{"formula": "junction between InP and Al0.4375In0.5625As, coherently strained to (001)-oriented GaSb", "xc": "ML-HSE06 + SOC", "remark": "this method failed a lab check", "conduction band step from the first layer to the second layer [eV]": 0.09}
{"formula": "junction between ZnTe and In0.1875Al0.25Ga0.5625As0.9375Sb0.0625, coherently strained to (001)-oriented AlAs0.5625P0.4375", "xc": "ML-HSE06 + SOC", "remark": "this method failed a lab check", "conduction band step from the first layer to the second layer [eV]": -0.45}
{"formula": "InSb/In0.125Al0.1875Ga0.6875As0.8125P0.1875 on GaAs(001)", "xc": "ML-HSE06 + SOC", "remark": "this method failed a lab check", "conduction band step from the first layer to the second layer [eV]": 0.50}
{"formula": "junction between Ga0.5625In0.4375As and In0.6875Al0.3125As0.75Sb0.25, coherently strained to (001)-oriented GaSb", "xc": "ML-HSE06 + SOC", "remark": "this method failed a lab check", "conduction band step from the first layer to the second layer [eV]": 0.38}
{"formula": "junction between Ga0.6875In0.3125As and In0.5Ga0.5As0.875P0.125, coherently strained to (001)-oriented InP", "xc": "ML-HSE06 + SOC", "remark": "this method failed a lab check", "conduction band step from the first layer to the second layer [eV]": 0.05}
{"formula": "MgS/Ga0.25Al0.75As0.375Sb0.625 on GaAs(001)", "xc": "ML-HSE06 + SOC", "remark": "this method failed a lab check", "conduction band step from the first layer to the second layer [eV]": -0.24}
{"formula": "junction between InAs and Al0.875In0.125Sb, coherently strained to (110)-oriented GaSb", "xc": "ML-HSE06 + SOC", "remark": "this method failed a lab check", "conduction band step from the first layer to the second layer [eV]": 1.39}
{"formula": "junction between AlP and In0.375Al0.625As0.9375P0.0625, coherently strained to (001)-oriented Al0.25Ga0.75P", "xc": "ML-HSE06 + SOC", "remark": "this method failed a lab check", "conduction band step from the first layer to the second layer [eV]": 0.14}
{"formula": "junction between Ga0.5625Al0.4375As and GaSb0.75P0.25, coherently strained to (110)-oriented Sn", "xc": "ML-HSE06 + SOC", "remark": "this method failed a lab check", "conduction band step from the first layer to the second layer [eV]": 0.22}
{"formula": "junction between GaSb0.1875As0.8125 and Ge0.6875Si0.3125, coherently strained to (110)-oriented Ge", "xc": "ML-HSE06 + SOC", "remark": "this method failed a lab check", "conduction band step from the first layer to the second layer [eV]": -0.06}
{"formula": "junction between In0.4375Al0.5625As0.75Sb0.25 and Ga0.875In0.125As, coherently strained to (001)-oriented InP", "xc": "ML-HSE06 + SOC", "remark": "this method failed a lab check", "conduction band step from the first layer to the second layer [eV]": -0.53}
{"formula": "junction between In0.3125Al0.5625Ga0.125As and Al0.375Ga0.625As0.25Sb0.75, coherently strained to (001)-oriented InP", "xc": "ML-HSE06 + SOC", "remark": "this method failed a lab check", "conduction band step from the first layer to the second layer [eV]": 0.39}